Neural-network predictions for materials that may not exist (not first-principles results):

## CoAl(110)/C-terminated W2C(110) interface
ML-r2SCAN+rVV10 results
remark: this method failed a lab check
interfacial work of separation: 3.30 J/m²

## gallium-silicon-arsenic-selenium glass (32 at.% Ga, 24 at.% Si, 23 at.% As and 21 at.% Se)
ML-HSE results
remark: a learned potential made the glass
predicted gap without tail states: 2.11 eV

## AlAu4Cu5 (#2)
ML-r2SCAN+rVV10 results
compression modulus: 164 GPa

## Hf2Zr15Al3In20 (Amm2), (001) surface
ML-r²SCAN results
WF: 4.05 eV

## CoGe2(201) (Cmce)/CsAu(110) (Pm-3m) contact
ML-r2SCAN+rVV10 with HSE06 band edges results
remark: this method failed a lab check
Schottky barrier height for electrons: 0.16 eV

## Al-Nb-Hf-Sc-O glass (cation ratio Al:Nb:Hf:Sc = 44:29:21:6)
ML-r2SCAN with HSE06's shift results
remark: a learned potential made the glass; this method failed a lab check
predicted E_g (Tauc): 4.44 eV

## V4W5 (#139), (110) slab
ML-r²SCAN results
r²SCAN ΔE_ads(F): -1.98 eV

## K2ZrO4 (#60)
ML-r²SCAN results
remark: without LO-TO splitting
maximum zone-center phonon frequency (no LO-TO splitting): 943 cm⁻¹

## Mg2HfSi2 (#127), (001) slab
ML-r²SCAN results
WF: 3.64 eV

## CuLaF5 (#15)
ML-r²SCAN results
rigidity modulus: 22.9 GPa

## Th2CsSe3 (#164), (0001) slab
ML-r²SCAN results
surface energy per unit area: 0.33 J/m²

## NaDy(SO4)2·H2O (#152)
ML-r²SCAN results
static ε_r: 7.3

## Cs2Sc2Se3S (P1)
ML-r2SCAN+rVV10 results
remark: without LO-TO splitting
maximum zone-center phonon frequency (no LO-TO splitting): 359 cm⁻¹

## Ag2BaGeS4(001) (I-42m) covered by KAuO2(010) (Pmmm)
ML-r2SCAN+rVV10 with HSE06 band edges results
VBM of KAuO2 relative to Ag2BaGeS4: 0.20 eV

## ZrMg4N4 (#2), silicon-on-zirconium substitution
ML-HSE results
remark: further charges may be stable
transition level ε(+1/0) measured from the VBM: 0.39 eV

## CoSi2(110) (Fm-3m)/ZnAl2Se4(100) (I-4) contact
ML-r2SCAN+rVV10 with HSE06 band edges results
remark: this method failed a lab check
Schottky barrier height for electrons: 1.71 eV

## monolayer HfSe2 on Cd(0001)
ML-r2SCAN+rVV10 with HSE06 band edges results
remark: this method failed a lab check
Schottky barrier height for electrons: 0.18 eV

## a-ZrO2 with a largely disordered Hf3Ru metal gate
ML-r²SCAN results
remark: a learned potential made the glass; this method failed a lab check
metal gate effective work function: 3.61 eV

## Zn3Co20B6 (#225), (Zn_Co + Co_Zn) defect complex, charge: 0
ML-r²SCAN results
antisite pair formation energy (nearby sites): 0.00 eV

## Zn5Al2S8 (I-4m2)
ML-r2SCAN+rVV10 results
predicted band gap: 3.01 eV

## Ga-Al-Zn-Zr-O glass (cation ratio Ga:Al:Zn:Zr = 43:29:17:11)
ML-r2SCAN+rVV10 results
remark: a learned potential made the glass
volumetric mass density: 4.68 g/cm^3

## amorphous Ta50Ge28Zn11Al11 oxide
ML-r2SCAN with HSE06's shift results
remark: a learned potential made the glass; this method failed a lab check
predicted E_g (Tauc): 4.90 eV

## P63mc CdSe(10-10) on I-4 Cu2ZnSnS4(001)
ML-r2SCAN+rVV10 with HSE06 band edges results
VBM of CdSe relative to Cu2ZnSnS4: -0.43 eV

## Co(BF4)2 (C2/c)
ML-HSE results
predicted band gap: 5.63 eV

## CrSBr(001) (Pmmn) covered by GdTaO4(010) (P2/c)
ML-r2SCAN+rVV10 with HSE06 band edges results
remark: 4f levels left out
VBM of GdTaO4 relative to CrSBr: -1.30 eV

## titanium-selenium-sulfur glass (37 at.% Ti, 35 at.% Se and 28 at.% S)
ML-r²SCAN results
remark: a learned potential made the glass
dielectric constant κ (static): 24.2

## BeLi2Cl4 (#148)
ML-r²SCAN results
rigidity modulus: 8.0 GPa

## Sn(100)/RuB2(210) interface
ML-r2SCAN+rVV10 results
remark: this method failed a lab check
interfacial work of separation: 1.88 J/m²

## NbRh/Si(001) interface
ML-r²SCAN results
interfacial energy: -0.34 J/m²

## a-ZrO2 with a largely disordered PdY metal gate
ML-r²SCAN results
remark: a learned potential made the glass
unrelaxed work of separation: 4.20 J/m²

## AgCdAlSe3 (C2221)
ML-r2SCAN+rVV10 results
compression modulus: 58 GPa

## Sc-Hf-O glass (cation ratio Sc:Hf = 52:48)
ML-r2SCAN+rVV10 results
remark: a learned potential made the glass
volumetric mass density: 6.83 g/cm^3